# Values estimated by a neural network for real and hypothetical materials (not simulated directly)

Compound & Symmetry & Case & Functional & Remark & Result \\
\hline
Li$_4$Ta$_3$NbO$_{12}$ & R3 & substitutional manganese on the lithium site, in the growth environment that most promotes this defect & ML-r2SCAN with HSE06 band edges & further charges may be stable & midgap formation energy -1.99 eV \\
P42/mnm MgF2(100) on I-42d CuGaS2(110), fit 2 & - & - & ML-r2SCAN+rVV10 & this method failed a lab check & interface separation energy 0.37 J m⁻² \\
La$_3$AlN(310) slab & Pm$\bar{3}$m & - & ML-DFT-r2SCAN & - & E$_{vac}$ − E$_F$ 2.53 eV \\
Mg$_{0.6}$Ni$_{0.4}$ amorphous alloy & - & - & ML-DFT-r2SCAN & a learned potential made the glass & formation energy per atom (E$_{form}$) -0.04 eV atom⁻¹ \\
RbLaO$_2$(10$\bar{1}$1) [R$\bar{3}$m]/Na$_2$S(111) [Fm$\bar{3}$m] interface & - & - & ML-r2SCAN+rVV10 & this method failed a lab check & interface separation energy 0.53 J m⁻² \\
Nb$_3$Pt–a-SiO$_2$ interface & - & - & ML-DFT-r2SCAN & a learned potential made the glass & work of separation W$_{sep}$ without relaxation 1.82 J m⁻² \\
La2ScAlS6 & P21/c & - & ML-DFT-r2SCAN & - & electronic contribution to the dielectric constant from r2SCAN 7.12 \\
Hf6OS5 & C2/m & - & ML-DFT-r2SCAN & - & intrinsic resistivity at 300 K 77 micro-ohm cm \\
Pd(111) on top of tungsten carbide-type TaN(10$\bar{1}$0) & - & - & ML-r2SCAN+rVV10 & this method failed a lab check & work of interfacial separation per unit area 2.52 J m⁻² \\
TiNi$_4$Ga$_3$ & P4/mmm & - & ML-DFT-r2SCAN & - & incompressibility 178 GPa \\
Sr$_2$YTaO$_6$ (strontium yttrium tantalate) & I4/m & at T = 300 K & ML-DFT-r2SCAN & - & lattice thermal conductivity κ$_l$ in the absence of isotopic disorder 2.26 W/mK \\
Ba$_8$P$_4$I$_3$BrO$_{16}$ & P$\bar{1}$ & - & ML-DFT-r2SCAN & - & CBM effective mass 0.94 m_e \\
Ba$_3$Sn$_3$N$_4$ & P1 & - & ML-r2SCAN, quasi-harmonic to first order & - & average linear CTE at 300 K (r2SCAN) 14.8 ppm/°C \\
RbSnBr$_3$ (rubidium tin bromide) & Pnma & - & ML-r2SCAN+rVV10 & without LO-TO splitting & ω$_{max}$(Γ) 163 cm⁻¹ \\
CaYB12 & P4/mmm & - & ML-DFT-r2SCAN & - & shear modulus μ 96 GPa \\
Sr2MgTe3 & R3 & - & ML-DFT-HSE06 & - & high-frequency dielectric constant ε$_∞$ 5.62 \\